Machine-learning estimates, not calculations

Calculations on a single O atom replacing N immediately neighbouring Sn at a site normally held by Al in wurtzite AlN (P63mc) with ML-HSE06 yield a binding energy (positive if they attract) (O_N(+1) + Sn_Al(-1) → O_N–Sn_Al(0)) of 2 eV. Calculations on Be on the B sublattice paired with W substituting for B at nearest-neighbour distance in h-BN with ML-predicted HSE06 yield a Fermi-level-dependent binding energy at the conduction band's bottom of -0.33 eV. Calculations on Sr substituting for Si paired with a Fe_i interstitial in 4H-SiC (P63mc) with ML-HSE06 yield a binding energy (positive if they attract) (Sr_Si(-2) + Fe_i(+1) → Sr_Si–Fe_i(-1)) of 1.63 eV. Calculations on the nearest-neighbour pair of the C interstitial and the Si-on-In substitution in bixbyite In2O3 with estimated HSE06 yield a binding energy for E_F pinned at the host's own trapped hole's level of 0.14 eV. With surrogate HSE06, we obtain for N on O's site next to interstitial O in β-Ga2O3 (C2/m) a binding energy (positive if they attract) (N_O(+3) + O_i(+1) → N_O–O_i(+4)) of 1.32 eV. Calculations on the 1NN complex of Se occupying one N site with Na substituting for Ga in wurtzite GaN with estimated HSE06 yield a pair binding energy for a Fermi level at the conduction band's bottom of 1.25 eV. With ML-HSE06, we obtain for the Sr_Y-W_Y complex in cubic Y2O3 (Ia-3) a stabilization energy of the pair in Sr_Y(-1) + W_Y(-2) → Sr_Y–W_Y(-3) of -0.35 eV. With ML-predicted HSE06, we obtain for phosphorus substituting for indium beside a lanthanum atom occupying an indium site in zinc-blende InP a fixed-charge binding energy for La_In(0) + P_In(+2) → La_In–P_In(+2) of 0.26 eV. With ML-predicted HSE06, we obtain for Pt on Si's site next to interstitial Be in diamond cubic Si (Fd-3m) an energy gain upon Pt_Si(0) + Be_i(0) → Pt_Si–Be_i(0) of 1.22 eV. Calculations on an interstitial N atom with C at a site normally held by O as its nearest neighbour in α-quartz SiO2 (P3221) with ML-estimated HSE06 yield a complex binding energy with E_F at the valence band's top of 1.3 eV. Calculations on Al on Si's site next to Be on Ge's site in SiGe, ordered as zinc blende (the real alloy is random) with ML-HSE06 yield an energy released by the reaction Al_Si(-1) + Be_Ge(-2) → Al_Si–Be_Ge(-3) of -1.01 eV. With surrogate HSE06, we obtain for a complex of a cobalt atom at an interstitial site and a Cr_i interstitial in monoclinic HfO2 an energy lowering upon pairing, Co_i(+2) + Cr_i(+3) → Co_i–Cr_i(+5) of -1.04 eV.